At the ML-r2SCAN meta-GGA level, a (010)-oriented surface of monoclinic Ba2DyWO6 (P2_1/c, monoclinic) (from the bulk band edges) (remark: 4f levels left out) shows an ionization potential of 3.4 eV.
At the ML-r2SCAN meta-GGA level, a (0001)-oriented surface of hexagonal Ba3CrMo2O9 (P6_3/mmc, hexagonal) (from the bulk band edges) shows an ionization potential of 3.4 eV.
According to ML-r2SCAN meta-GGA, a (111)-oriented surface of cubic MnS2 (Pa-3, cubic) (from the bulk band edges) has an ionization potential of 5.6 eV.
According to ML-HSE06 hybrid DFT, a (001)-oriented surface of orthorhombic Gd3SbO7 (Pmma, orthorhombic) (from the bulk band edges) has an ionization potential of 5.6 eV.
At the ML-HSE06 hybrid DFT level, the (100) surface of GeO2 (P43212) (from the bulk band edges) shows an ionization potential of 9.8 eV.
According to ML-HSE06 hybrid DFT, a (10-10)-oriented surface of hexagonal La3YFe4O12 (P6_3cm, hexagonal) (from the bulk band edges) has an ionization potential of 5.7 eV.
At the ML-r2SCAN meta-GGA level, a (11-26)-oriented surface of rhombohedral AlW(PO4)3 (R-3, rhombohedral) (from the bulk band edges) shows an ionization potential of 9.3 eV.
According to ML-HSE06 hybrid DFT, a (201)-oriented surface of orthorhombic Ba2ZrS4 (Cmmm, orthorhombic) (from the bulk band edges) has an ionization potential of 5.2 eV.
According to ML-r2SCAN meta-GGA, the (100) surface of Pb2CdO2IBr (C2) (from the bulk band edges) has an ionization potential of 6.3 eV.
According to ML-r2SCAN meta-GGA, a (0001)-oriented surface of rhombohedral Si3N4 (R-3m, rhombohedral) (from the bulk band edges) has an ionization potential of 6.9 eV.
According to ML-HSE06 hybrid DFT, a (01-12)-oriented surface of trigonal Ca3NiNb2O9 (P-3m1, trigonal) (from the bulk band edges) has an ionization potential of 6.4 eV.
According to ML-r2SCAN+rVV10, the (110) surface of Cs4Rb2Hg9Se12 (Ama2) (from the bulk band edges) has an ionization potential of 4.8 eV.
According to ML-r2SCAN+rVV10, a (118)-oriented surface of tetragonal Y3O2S3 (I4/mmm, tetragonal) (from the bulk band edges) has an ionization potential of 4.9 eV.
According to ML-HSE06 hybrid DFT, a (001)-oriented surface of orthorhombic Sr5As2S2 (Pmmn, orthorhombic) (from the bulk band edges) has an ionization potential of 3.0 eV.
According to ML-HSE06 hybrid DFT, a (010)-oriented surface of orthorhombic CoCrO4 (Cmcm, orthorhombic) (from the bulk band edges) has an ionization potential of 8.7 eV.
At the ML-r2SCAN meta-GGA level, a (011)-oriented surface of orthorhombic CaRh2O4 (Pmmn, orthorhombic) (from the bulk band edges) shows an ionization potential of 4.8 eV.
At the ML-r2SCAN+rVV10 level, a (111)-oriented surface of cubic LiCu3HfS4 (P-43m, cubic) (from the bulk band edges) shows an ionization potential of 4.9 eV.
According to ML-HSE06 hybrid DFT, a (10-11)-oriented surface of trigonal Sm2O2S (P-3m1, trigonal) (from the bulk band edges) (remark: 4f levels left out) has an ionization potential of 6.0 eV.
At the ML-HSE06 hybrid DFT level, the (101) surface of Ba2AlS4 (P-1) (from the bulk band edges) shows an ionization potential of 5.0 eV.
According to ML-HSE06 hybrid DFT, a (101)-oriented surface of orthorhombic LiCrHfS4 (Imma, orthorhombic) (from the bulk band edges) has an ionization potential of 5.5 eV.
At the ML-HSE06 hybrid DFT level, the (100) surface of Rb2UO2Cl4 (C2/m) (from the bulk band edges) shows an ionization potential of 7.5 eV.
At the ML-HSE06 hybrid DFT level, a (12-1)-oriented surface of monoclinic Ra5GeO4Br6 (C2/c, monoclinic) (from the bulk band edges) shows an ionization potential of 6.1 eV.
At the ML-HSE06 hybrid DFT level, a (001)-oriented surface of orthorhombic ScPS3 (Pnma, orthorhombic) (from the bulk band edges) shows an ionization potential of 6.5 eV.
According to ML-r2SCAN+U, the (120) surface of Mn8Cr2Co3F28 (P42/m) (from the bulk band edges) has an ionization potential of 5.7 eV.
According to ML-HSE06 hybrid DFT, a (010)-oriented surface of monoclinic Ca3Ga2N4 (P2_1/c, monoclinic) (from the bulk band edges) has an ionization potential of 4.1 eV.
At the ML-HSE06 hybrid DFT level, a (010)-oriented surface of triclinic Ca2HgAl2Si3O12 (P-1, triclinic) (from the bulk band edges) shows an ionization potential of 7.9 eV.
According to ML-HSE06 hybrid DFT, a (11-1)-oriented surface of monoclinic Ba2CaSb2 (P2_1/c, monoclinic) (from the bulk band edges) has an ionization potential of 3.5 eV.
According to ML-r2SCAN meta-GGA, a (10-12)-oriented surface of hexagonal LiUO2 (P6_3/mmc, hexagonal) (from the bulk band edges) has an ionization potential of 2.9 eV.
At the ML-HSE06 hybrid DFT level, a (010)-oriented surface of orthorhombic NaCN (Pmmn, orthorhombic) (from the bulk band edges) shows an ionization potential of 7.9 eV.
According to ML-r2SCAN meta-GGA, the (111) surface of Ra2LuSbO6 (Fm-3m) (from the bulk band edges) has an ionization potential of 3.4 eV.
According to ML-r2SCAN+rVV10, the (100) surface of K2AgPS4 (P-1) (from the bulk band edges) has an ionization potential of 4.9 eV.
At the ML-r2SCAN meta-GGA level, the (20-1) surface of K2Ca12Tl2Ni2O21 (C2/c) (from the bulk band edges) shows an ionization potential of 4.4 eV.